Estimated by a model fitted to DFT

ZnS(100) (F-43m) with a RbLaO$_{2}$(10-14) (R-3m) overlayer; ML-estimated r²SCAN+rVV10; work of separation: 1.03 J/m²
Bi$_{2}$O$_{3}$(10-1) (P2$_{1}$/c) with a Ti(0001) (P6$_{3}$/mmc) overlayer; ML-estimated r²SCAN+rVV10 (remark: this method failed a lab check: work of separation); work of separation: 3.86 J/m²
PbSe(100) (Fm-3m) with a HfGe$_{2}$(010) (Cmcm) overlayer; ML-estimated r²SCAN+rVV10 (remark: this method failed a lab check: work of separation); work of separation: 1.17 J/m²
HfTe$_{5}$(021) (Cmcm) with a Pt$_{5}$Se$_{4}$(001) (P2$_{1}$/c) overlayer; ML-estimated r²SCAN+rVV10; work of separation: 0.48 J/m²
Ti$_{3}$SiC$_{2}$(0001) (P6$_{3}$/mmc) with a SrPd$_{5}$(10-10) (P6/mmm) overlayer; ML-estimated r²SCAN+rVV10; work of separation: 5.12 J/m²
Fm-3m Pt(110) on F-43m SiC(110); ML-estimated r²SCAN+rVV10 (remark: this method failed a lab check: work of separation); work of separation: 3.83 J/m²
DyNiSb(110) (F-43m) with a Fe(100) (Im-3m) overlayer; ML-estimated r²SCAN+rVV10 (remark: this method failed a lab check: work of separation); work of separation: 2.71 J/m²
Cmcm SnSe(010) on Fm-3m NaBr(110); ML-estimated r²SCAN+rVV10; work of separation: 0.3 J/m²
Pnma NaMgF3(010) on P21/c TaON(100); ML-estimated r²SCAN+rVV10; work of separation: 1.86 J/m²
Pt$_{2}$Ge$_{3}$(001) (Pnma) with an IrGe(001) (Pnma) overlayer; ML-estimated r²SCAN+rVV10; work of separation: 3.5 J/m²
Pnma PtSi(100) on P21/m TaSe3(10-1); ML-estimated r²SCAN+rVV10; work of separation: 0.82 J/m²
LiAlGe(110) (F-43m) with a ScNiBi(110) (F-43m) overlayer; ML-estimated r²SCAN+rVV10; work of separation: 2.09 J/m²
Ta$_{2}$C(0001) (P-3m1) with a NbGa$_{3}$(112) (I4/mmm) overlayer; ML-estimated r²SCAN+rVV10; work of separation: 4.28 J/m²
Si$_{3}$N$_{4}$(10-10) (P6$_{3}$/m) with a Pd$_{3}$S(111) (Cmcm) overlayer; ML-estimated r²SCAN+rVV10 (remark: this method failed a lab check: work of separation); work of separation: 2.44 J/m²
ZrAl$_{3}$(101) (I4/mmm) with a MoSi$_{2}$(110) (I4/mmm) overlayer; ML-estimated r²SCAN+rVV10; work of separation: 3.03 J/m²
CaHI(001) (P4/nmm) with an Y$_{2}$BiO$_{2}$(001) (I4/mmm) overlayer; ML-estimated r²SCAN+rVV10 (remark: this method failed a lab check: work of separation); work of separation: 0.73 J/m²
ScVO$_{4}$(101) (I4$_{1}$/amd) with an YMg(110) (Pm-3m) overlayer; ML-estimated r²SCAN+rVV10 (remark: this method failed a lab check: work of separation); work of separation: 2.17 J/m²
Bi$_{2}$Se$_{3}$(0001) (R-3m) with a Cu$_{2}$SnTe$_{3}$(010) (Imm2) overlayer; ML-estimated r²SCAN+rVV10 (remark: this method failed a lab check: work of separation); work of separation: 0.21 J/m²
C2/m CoGe(100) on I4122 CdAs2(110); ML-estimated r²SCAN+rVV10 (remark: this method failed a lab check: work of separation); work of separation: 1.48 J/m²
RbH(110) (Fm-3m) with a V$_{2}$C(110) (Pbcn) overlayer; ML-estimated r²SCAN+rVV10 (remark: this method failed a lab check: work of separation); work of separation: 1.23 J/m²
Sb$_{2}$Se$_{3}$(100) (Pnma) with a BaZnOS(010) (Cmcm) overlayer; ML-estimated r²SCAN+rVV10; work of separation: 0.33 J/m²
R-3m Sb(0001) on Cmcm CsCuO(010); ML-estimated r²SCAN+rVV10 (remark: this method failed a lab check: work of separation); work of separation: 0.33 J/m²
Ir$_{3}$Ge$_{7}$(110) (Im-3m) with an Al(100) (Fm-3m) overlayer; ML-estimated r²SCAN+rVV10; work of separation: 2.36 J/m²
interface between Pb(001) and Ti$_{2}$N(110) (anti-rutile structure); ML-estimated r²SCAN+rVV10 (remark: this method has passed no lab check, and failed one on pairs that react); work of separation: 2.15 J/m²